Surrogate-model predictions for real and hypothetical materials (not simulated directly):

ML-r2SCAN on a learned potential's paths run on KLaSe2 (space group #166), K diffusing interstitially, ion charge: 1, path: the easiest finished: diffusion energy barrier = 0.42 eV
ML-HSE06 hybrid DFT run on Li2SrSnTe4 (space group #121), missing Te atom (V_Te) (remark: further charges may be stable) finished: acceptor level (-/0) above Ev = 1.39 eV
ML-r2SCAN with hybrid band edges run on amorphous B2Ge2O5/4H-SiC interface (remark: a learned potential made the glass; this method failed a lab check) finished: band offset CBM(insulator) − CBM(semiconductor) = 1.84 eV
ML-r2SCAN and HSE06 run on Pd2HfO6 (space group #7) finished: electronic part of the relative permittivity (εel) = 8.3
ML-r2SCAN meta-GGA run on TiGa7 (space group #166) finished: plasma frequency = 5.27 eV
ML-r2SCAN+rVV10 run on Tl2MgSe3(21-1) slab (space group #9) finished: E_surf = 0.37 J m⁻²
ML-r2SCAN+rVV10 with HSE06 band edges run on Bi2O2Se(112) [I4/mmm] contacted by TiSi2(021) [Cmcm] (remark: this method failed a lab check) finished: ΦBn = -0.56 eV
ML-r2SCAN+rVV10 with HSE06 band edges run on 1L-MoS2 contacted by RuO2(110) (remark: this method failed a lab check) finished: ΦBn = 1.17 eV
ML-r2SCAN meta-GGA run on film of Ir2Si on GaP(100) finished: energy per unit interface area = 0.80 J m⁻²
ML-r2SCAN meta-GGA run on TaSbO5 (space group #5), neutral missing O atom (V_O), O-rich growth conditions finished: defect formation enthalpy ΔHf = 2.66 eV
ML-r2SCAN meta-GGA run on Sr2Ag4TeAs3 (space group #17) finished: bulk elastic modulus = 60 GPa
ML-r2SCAN meta-GGA run on Ca2AlSnTaON2(001) slab (space group #129) finished: E_surf = 0.57 J m⁻²
ML-r2SCAN, quasi-harmonic to first order run on Sr4Nb25Mg40 (space group #10) finished: direction-averaged linear expansion coefficient αL(300 K) computed with the r2SCAN functional = 12.7 ppm/K
ML-r2SCAN meta-GGA run on Ca2Pt4Ga3 (space group Cmce), (150) surface finished: work function φ = 3.73 eV
ML-QSGW run on CsMgScSe2S (space group P21/m) finished: predicted bandgap = 4.12 eV
ML-r2SCAN with HSE06 band edges run on orthorhombic strontium difluoride, missing F atom (V_F) (remark: further charges may be stable) finished: donor level (0/+) above Ev = 7.33 eV
ML-r2SCAN meta-GGA run on AgMnSbO4 (space group #82) finished: electronic part of the relative permittivity (εel) = 4.01
ML-r2SCAN meta-GGA run on Ta9IrAu2N3(111) slab (space group #6) finished: work function φ = 4.19 eV
ML-r2SCAN+U run on Mg2Pt3O8 (space group #12) (remark: without LO-TO splitting) finished: highest optical phonon frequency at Γ = 673 cm-1
ML-r2SCAN meta-GGA run on crystalline TaTiN2/amorphous SiO2 (remark: a learned potential made the glass) finished: work of separation with slabs frozen at the interface geometry = 0.42 J m⁻²
ML-r2SCAN meta-GGA run on NaSr3La(PO4)3F (space group #2), at a temperature of 300 K finished: monoisotopic lattice thermal conductivity = 1.37 W/(m K)
ML-r2SCAN meta-GGA run on La3PtIn11 (space group #123) finished: predicted bandgap = 0.00 eV
ML-HSE06 hybrid DFT run on strontium disilicide (SrSi2) (space group #62), missing Si atom (V_Si) (remark: further charges may be stable) finished: donor level (0/+) above Ev = 0.55 eV
ML-r2SCAN meta-GGA run on Tl2OF4 (space group #15) (remark: without LO-TO splitting) finished: highest optical phonon frequency at Γ = 588 cm-1